Estimated by a model fitted to DFT

ML-predicted HSE06 gives Y substituting for Zr beside Li replacing a Zr atom in HfZrO4 [Pc] (an ordered alloy) a binding energy of the pair in charge state -4 of -0.35 eV.